Estimates from a network trained on simulations (not first-principles results)

MgPdPtTe5 (space group Imm2) | ML-r²SCAN | L* 78.2
Co8AlSi4 (space group Pmc21) | ML-r²SCAN | L* 77.0
Cu4Ni12Ge5O15 (space group P-6) | ML-r²SCAN | L* 64.0
Ag6AuZn2 (space group P-3m1) | ML-r²SCAN | L* 96.3
YHf4N5 (space group I4/m) | ML-r²SCAN | L* 96.8
AgW3 (space group P4/mmm) | ML-r²SCAN | L* 80.1
YSc2HfAs4 (space group P2/m) | ML-r²SCAN | L* 68.7
SrTi2Zn2CuAu2 (space group I4/m) | ML-r²SCAN | L* 77.2
YFeAg6 (space group P4/mmm) | ML-r²SCAN | L* 82.7
NaLa4Sc8Co3Ni2 (space group P6/mmm) | ML-r²SCAN | L* 79.1
SrNiSiN (space group P4/nmm) | ML-r²SCAN | L* 62.9
ZrTi2Ru (space group Immm) | ML-r²SCAN | L* 80.1
Ca2MoZn3 (space group R-3m) | ML-r²SCAN | L* 80.4
SiAuSb4 (space group P21/c) | ML-r²SCAN | L* 81.4
Th5Mg6Sc3Ga24Cu3 (space group P4/mmm) | ML-r²SCAN | L* 84.2
Mg2Rh3Mn (space group R-3m) | ML-r²SCAN | L* 82.7
TaIr4Ge (space group I4/mmm) | ML-r²SCAN | L* 78.1
YPtZn (space group Imm2) | ML-r²SCAN | L* 77.0
Ti5P6 (space group C2/m) | ML-r²SCAN | L* 72.9
Y2GeSe (space group R-3m) | ML-r²SCAN | L* 65.4
MnCuAl (space group P4/nmm) | ML-r²SCAN | L* 78.4
Sc6RhBi2 (space group P-62m) | ML-r²SCAN | L* 68.6
Ti4NiBe3 (space group Im-3m) | ML-r²SCAN | L* 77.3
Ag2Au9Cu (space group P4/mmm) | ML-r²SCAN | L* 85.3
ScVP2 (space group P-3m1) | ML-r²SCAN | L* 73.3
Mg3Pt2Pd (space group P4/mmm) | ML-r²SCAN | L* 83.5
AgNi5S8 (space group F-43m) | ML-r²SCAN | L* 74.5
YFePt12O2 (space group P-4m2) | ML-r²SCAN | L* 81.7
Cu5Au4Pd (space group Amm2) | ML-r²SCAN | L* 83.5
WIr5Ag2 (space group I4/mmm) | ML-r²SCAN | L* 85.2
Tb3Y3Cu5Te (space group C2/m) | ML-r²SCAN | L* 75.6
Ta4C2PO (space group P-6m2) | ML-r²SCAN | L* 80.1